Surrogate-model predictions

estimated HSE06 predicts that a N atom at an interstitial site beside a F interstitial in wurtzite GaN (remark: shallow levels aren't counted) has a ε(-1/-2) − E_V of 3.03 eV.

surrogate HSE06 predicts that the H_i-K_i complex in diamond (C) (remark: shallow levels aren't counted) has a (+2/+1) level measured from the valence band maximum of 0.53 eV.

ML-HSE06 predicts that a nearest-neighbor pair of Mg in place of one In atom and Ga in place of one Zn atom in crystalline InGaZnO4, with Ga and Zn ordered in rows (remark: shallow levels aren't counted) has a ε(+1/0) referenced to the valence band edge of 0.15 eV.

ML-HSE06 predicts that the O monovacancy paired with Li substituting for Sn at nearest-neighbour distance in α-SnO in P4/nmm (remark: shallow levels aren't counted) has a transition level above valence band (+1/-1) of 0.58 eV.

ML-HSE06 predicts that substitutional B on the Hf site and one La atom in place of a host Hf atom side by side in monoclinic HfO2 (remark: shallow levels aren't counted) has a location of ε(-1/-2) above the valence band edge of 1.59 eV.

ML-predicted HSE06 gives the I_Si-S_Si complex in silicon (remark: shallow levels aren't counted) a location of ε(+1/0) above the valence band edge of 1.05 eV.

ML-predicted HSE06 predicts that the I_Si-S_C pair in 4H-SiC (remark: shallow levels aren't counted) has a transition level above valence band (+1/0) of 2.24 eV.

estimated HSE06 gives Li substituting for W paired with a Ti_W substitution in 2H-WSe2 (remark: shallow levels aren't counted) a ε(0/-1) − E_V of 0.23 eV.

ML-estimated HSE06 gives N on the O sublattice adjacent to one Li atom in place of a host Zr atom in monoclinic ZrO2 (remark: shallow levels aren't counted) an energy of the +5/+4 transition above the valence band top of 0.49 eV.

ML-predicted HSE06 gives the Re_Al-H_i complex in α-Al2O3 in R-3c (remark: shallow levels aren't counted) a position of the 0/-1 level above the VBM of 5.44 eV.

ML-HSE06 predicts that substitutional yttrium on the gallium sublattice next to a cobalt interstitial in beta-Ga2O3 in C2/m (remark: shallow levels aren't counted) has an energy of the +2/+1 transition above the valence band top of 2.47 eV.

ML-predicted HSE06 predicts that As on N's site next to Ca on Al's site in wurtzite AlN (remark: shallow levels aren't counted) has a position of the +4/+3 level above the VBM of 0.5 eV.